# Neural-network predictions

We ran ML-r2SCAN meta-GGA on La2HfN2S2 [I4/mmm] and found that its electron polaron binding is 68 meV.
We ran ML-r2SCAN meta-GGA on ZnCdIrN8 [Cm] and found that its electron polaron binding is 105 meV.
We ran ML-r²SCAN+rVV10 and r²SCAN on V9S8 [P1, triclinic] and found that its electron polaron binding is 23 meV.
We ran ML-r2SCAN meta-GGA on SrAlSiH [P3m1, trigonal] and found that its electron polaron binding is 21 meV.
We ran ML-r²SCAN+rVV10 and r²SCAN on Sr3TaSb3O [Pnma] and found that its electron polaron binding is 19 meV.
We ran ML-r2SCAN meta-GGA on InLu3N4 [Cm, monoclinic] and found that its electron polaron binding is 49 meV.
We ran ML-r2SCAN meta-GGA on Mg(ClO3)2 [P21] and found that its electron polaron binding is 302 meV.
We ran ML-r2SCAN meta-GGA on Ca2YBiO6 [P21/c, monoclinic] and found that its electron polaron binding is 150 meV.
When Na2Cd12Se2S13 [P1, triclinic] is calculated with ML-r²SCAN+rVV10 and r²SCAN, the electron polaron binding is 24 meV.
When AgHgBeInTe4 [I-4, tetragonal] is calculated with ML-r²SCAN+rVV10 and r²SCAN, the electron polaron binding is 4 meV.
We ran ML-r2SCAN meta-GGA on Zn2OTe [I-42d, tetragonal] and found that its electron polaron binding is 15 meV.
We ran ML-r²SCAN+rVV10 and r²SCAN on Sr8TlP4Br5Cl2 [R-3] and found that its electron polaron binding is 55 meV.
When ScPSe3Te [P-1, triclinic] is calculated with ML-r²SCAN+rVV10 and r²SCAN, the electron polaron binding is 21 meV.
When La2HfN2Te2 [I4/mmm, tetragonal] is calculated with ML-r2SCAN meta-GGA, the electron polaron binding is 43 meV.
When CsCaCuH4 [P21/m] is calculated with ML-r2SCAN meta-GGA, the electron polaron binding is 119 meV.
We ran ML-r2SCAN meta-GGA on Bi5GaSi6O21 [C2, monoclinic] and found that its electron polaron binding is 190 meV.